Surrogate-model predictions

compound & functional & remark & W_sep [J m⁻²] \\
\hline
Na(110) (Im-3m)/CaPtO3(110) (Cmcm) junction & ML-predicted r2SCAN+rVV10 & this method failed a lab check: work of separation & 2.67 \\
P42/mnm RuO2(100) on P63/mmc MnBi(10-10) & ML-predicted r2SCAN+rVV10 & - & 2.1 \\
Mg(0001) (P63/mmc)/BiFeO3(11-20) (R3c) junction & ML-predicted r2SCAN+rVV10 & this method failed a lab check: work of separation & 2.63 \\
ZnS(111)A (F-43m)/Bi2O2Se(101) (I4/mmm) junction & ML-predicted r2SCAN+rVV10 & - & 0.63 \\
Pm-3m TiIr3(110) on P-31m Ta2N(10-10) & ML-predicted r2SCAN+rVV10 & - & 4.92 \\
Mo3Ge(100) (Pm-3n)/Ta5B6(010) (Cmmm) junction & ML-predicted r2SCAN+rVV10 & - & 4.25 \\
ZrO2(101) (P42/nmc)/Rb2PtS2(011) (Immm) junction & ML-predicted r2SCAN+rVV10 & - & 0.58 \\
SrZnO2(001) (Pnma)/BaNiO3(10-10) (P63/mmc) junction & ML-predicted r2SCAN+rVV10 & - & 1.1 \\
NbAs2(20-1) (C2/m)/AuSn4(010) (Ccce) junction & ML-predicted r2SCAN+rVV10 & - & 1.04 \\
R-3m RbTmS2(0001) on Fm-3m KI(110) & ML-predicted r2SCAN+rVV10 & - & 0.25 \\
CoGa(110) (Pm-3m)/AlInN2(100) (Pmc21) [wurtzite (11-20)] junction & ML-predicted r2SCAN+rVV10 & this method failed a lab check: work of separation & 1.72 \\
Ru(0001)/corundum-structured Ga2O3(0001) interface & ML-predicted r2SCAN+rVV10 & this method failed a lab check: a work of adhesion's change between two substrates & 1.62 \\